All values below are estimates from a machine-learned model of what the named method would give, not calculations or measurements. Some random noise has been added.

Note on the Pt_i defect at the interface between ZrGe<sub>2</sub> (C49) and Si(100) (remark: an idealized interface): dopant segregation energy (positive if the dopant prefers the semiconductor interior to every interface site) with ML-predicted r2SCAN is about -1.75 eV.
Applied to interstitial zirconium at an interface site in the ScGe/Si(110) stack (remark: an idealized interface), ML-predicted r2SCAN gives the bulk-to-interface segregation energy as -1.86 eV.
As for gallium on a host lattice site at the plane of contact between Y (hcp) and Si(110) (remark: an idealized interface), the minimum segregation energy (interface minus semiconductor interior, at the most favourable site) with ML-predicted r2SCAN comes out at -0.5 eV.
For a system consisting of a single beryllium atom replacing Si at the buried interface of PdSn<sub>3</sub>-covered Si(110) (remark: an idealized interface), the ML-predicted r2SCAN segregation energy (final minus initial energy as the dopant leaves the semiconductor interior for the best interface site) is -1.5 eV.
The entry for a single nitrogen atom replacing Si where Pd meets Si(110) (remark: an idealized interface) records the ML-predicted r2SCAN interfacial segregation energy as -3.10 eV.
Going by ML-predicted r2SCAN, the bulk-to-interface transfer energy (dopant energy at the best interface site minus that in the semiconductor) for the Zr<sub>2</sub>Si/Ge(111) heterointerface hosting the Ga_Ge substitutional defect (remark: an idealized interface) should be -0.66 eV.
Applied to ScP on Si(100) with the titanium interstitial at the interface (remark: an idealized interface), ML-predicted r2SCAN gives the dopant segregation energy (best interface site relative to the semiconductor interior, negative if the interface is preferred) as 0.1 eV.
Estimated dopant segregation energy for tin substituting for Si at the interface that SiGe(110) forms with IrSi (remark: an idealized interface) (ML-predicted r2SCAN): 0.6 eV.
This section concerns an interface between Pt<sub>3</sub>Si (cementite type) and Ge(111) containing magnesium occupying one Ge site (remark: an idealized interface), whose energy of segregation (dopant at the optimal interface site minus dopant in the semiconductor) in ML-predicted r2SCAN is -2.5 eV.
The ML-predicted r2SCAN value of the dopant segregation energy (positive if the dopant prefers the semiconductor interior to every interface site) for substitutional boron on the Si site sitting between the amorphous Si<sub>0.7</sub>Ge<sub>0.3</sub>O<sub>2</sub> film and the Si(100) surface (remark: an idealized interface; a learned potential made the glass) is -1.08 eV.
Property: dopant segregation energy; system: selenium substituting for Ge sitting between the Gd<sub>3</sub>Si<sub>5</sub> film and the Ge(100) surface (remark: an idealized interface); ML-predicted r2SCAN value: -4.4 eV.
Going by ML-predicted r2SCAN, the segregation energy per dopant atom for boron occupying one Si site in the interfacial region of Lu/SiGe(100) (remark: an idealized interface) should be -0.79 eV.
ML-predicted r2SCAN | a single zinc atom replacing Si at the ScGa/SiGe(110) interface (remark: an idealized interface) | bulk-to-interface segregation energy | -1.2 eV
